BaZnF$_{4}$(010) covered by ThTe(110)
functional: ML-r2SCAN+rVV10 with HSE06 band edges
remark: this method failed a lab check
Schottky barrier Φ$_{n}$: 0.39 eV

P63/mmc Nd(0001) on I-42m Cu2ZnSiTe4(001)
functional: ML-r2SCAN+rVV10 with HSE06 band edges
remark: this method failed a lab check; 4f levels left out
Schottky barrier Φ$_{n}$: 0.52 eV

PbZrO$_{3}$(011) covered by ScAl$_{3}$(110), lattice match 2
functional: ML-r2SCAN+rVV10 with HSE06 band edges
remark: this method failed a lab check
Schottky barrier Φ$_{n}$: 0.66 eV

Ca$_{3}$WO$_{6}$(001) covered by TiAlN$_{2}$(001) [rock salt (100)]
functional: ML-r2SCAN+rVV10 with HSE06 band edges
remark: this method failed a lab check
Schottky barrier Φ$_{n}$: 0.36 eV

MgO(100) covered by InTe(111)
functional: ML-r2SCAN+rVV10 with HSE06 band edges
remark: this method failed a lab check
Schottky barrier Φ$_{n}$: 4.09 eV

SiB$_{3}$(110) covered by Al(110)
functional: ML-r2SCAN+rVV10 with HSE06 band edges
remark: this method failed a lab check
Schottky barrier Φ$_{n}$: 0.79 eV

Ag$_{3}$PSe$_{4}$(010) covered by LaMg(111)
functional: ML-r2SCAN+rVV10 with HSE06 band edges
remark: this method failed a lab check
Schottky barrier Φ$_{n}$: 0.50 eV

BaO(100) covered by LaPt$_{2}$(111)
functional: ML-r2SCAN+rVV10 with HSE06 band edges
remark: this method failed a lab check
Schottky barrier Φ$_{n}$: 0.10 eV

AgGaS$_{2}$(101) covered by In(001)
functional: ML-r2SCAN+rVV10 with HSE06 band edges
remark: this method failed a lab check
Schottky barrier Φ$_{n}$: 0.89 eV

AlInP$_{2}$(100) [zincblende (110)] covered by TaN(10-10) [P-6m2]
functional: ML-r2SCAN+rVV10 with HSE06 band edges
remark: this method failed a lab check
Schottky barrier Φ$_{n}$: 0.94 eV

P63/mmc MnBi(10-10) on F-43m CdTe(110)
functional: ML-r2SCAN+rVV10 with HSE06 band edges
remark: this method failed a lab check
Schottky barrier Φ$_{n}$: 0.23 eV

MgF$_{2}$(100) covered by PtSn$_{2}$(110)
functional: ML-r2SCAN+rVV10 with HSE06 band edges
remark: this method failed a lab check
Schottky barrier Φ$_{n}$: 2.70 eV

Bi$_{4}$O$_{7}$(100) covered by TaN(10-10) [P-6m2], lattice match 2
functional: ML-r2SCAN+rVV10 with HSE06 band edges
remark: this method failed a lab check
Schottky barrier Φ$_{n}$: 0.83 eV

PbSe(100) covered by Co$_{2}$MnSn(100)
functional: ML-r2SCAN+rVV10 with HSE06 band edges
remark: this method failed a lab check
Schottky barrier Φ$_{n}$: -0.17 eV

AlN(11-20) covered by Y$_{2}$C(0001)
functional: ML-r2SCAN+rVV10 with HSE06 band edges
remark: this method failed a lab check
Schottky barrier Φ$_{n}$: 2.45 eV

SiC(110) [F-43m] covered by Co$_{2}$MnSi(110), lattice match 2
functional: ML-r2SCAN+rVV10 with HSE06 band edges
remark: this method failed a lab check
Schottky barrier Φ$_{n}$: 0.58 eV